compound  symmetry  system  theory  remark  result
Al0.5625Ga0.4375As0.9375Sb0.0625/Al0.625In0.375As interface, coherently strained to (001)-oriented In0.55Ga0.45As  -  -  ML-HSE06 + SOC  this method failed a lab check  valence band offset of the first layer with respect to the second layer 0.23 eV
Rb2CaZrTe4  P2/m  -  ML-r2SCAN+rVV10  -  electron effective mass 0.55 m_e
CoInO3  C2/c  neutral O vacancy defect (v_{O}), O-rich  ML-r²SCAN  -  defect formation energy 3.16 eV
Na14Cd2O9  P-3  substitutional Te impurity at the O site (Te_{O}), growth conditions giving the lowest defect formation energy  ML-r2SCAN with HSE06 band edges  further charges may be stable  energy of defect formation with the Fermi level at the gap centre 2.11 eV
TiNi2Ga/β-Ga2O3(001) stack  -  -  ML-r²SCAN  -  interfacial energy σ 0.46 J/m2
monolayer PtSe2 supported on HfSiS  -  -  ML-r2SCAN+rVV10 with HSE06 band edges  this method failed a lab check  electron injection barrier 0.76 eV
BaAg2SiO4  I-42m  (102) surface  ML-r²SCAN  -  ionization potential (IP) 4.59 eV
V3Pt on InGaAs2(001)  -  -  ML-r²SCAN  -  interfacial energy σ 0.95 J/m2
(0001)-oriented HgInAsS surface  R3m  -  ML-r²SCAN  -  ionization potential (IP) 5.49 eV
amorphous In17Ge24Se59  -  -  ML-r2SCAN with HSE06's shift  a learned potential made the glass; this method failed a lab check  predicted E_Tauc 1.41 eV
Mg in Cu at 850 K  -  -  ML-r²SCAN  -  ΔG_seg at grain boundaries -0.44 eV
amorphous W46Ge41Zr13 oxynitride with 17% N  -  -  ML-r2SCAN+rVV10  a learned potential made the glass  mass density 5.41 g cm⁻³
MgMnNiLa  Pmmm  -  ML-r²SCAN  -  formation energy -0.08 eV atom⁻¹
amorphous HfSiO4/crystalline Ti3IrN4 interface, interfacial oxygen 4.5 nm⁻²  -  -  ML-r²SCAN  a learned potential made the glass; this method failed a lab check  Φm,eff 5.46 eV
C  P63/mmc  Co in dilute solid solution  ML-r2SCAN+rVV10  -  enthalpy of solution from the pure element 5.32 eV
Ca2Ni3Pt  R-3m  -  ML-r²SCAN  -  unscreened plasma frequency 3.51 eV
(331)-oriented LaP surface  Fm-3m  from the bulk band edges  ML-HSE06  -  ionization potential (IP) 3.63 eV
ordered CdGe0.5Si0.5As2  I-4  H interstitial (H_{i})  an ML model of the study of a defect (r2SCAN+rVV10, against HSE06's band edges)  further charges may be stable  defect formation energy for a midgap Fermi level, minimized over the allowed atomic chemical potentials 1.50 eV
Ca4BeTe5  P-4  (110) surface, from the bulk band edges  ML-r2SCAN+rVV10  -  ionization potential (IP) 5.19 eV
Cmcm CaPtO3(010) on P42/mmc PtS(112)  -  -  ML-r2SCAN+rVV10 with HSE06 band edges  -  valence band offset of the film with respect to the substrate -0.77 eV
Ca3MgFe12Rh2Au4  Cmc21  -  ML-r²SCAN  -  predicted bandgap energy 0.00 eV
amorphous Si19B49P15H17 (2.204 g/cm3)  -  -  ML-r2SCAN+rVV10  a learned potential made the glass  formation energy 0.11 eV atom⁻¹
(100)-oriented CeZn2Au surface  P4/mmm  -  ML-r²SCAN  -  work function 3.78 eV
Sc3Ca3Zn  Cmm2  -  ML-r²SCAN  -  ρ(300 K) 85 μΩ cm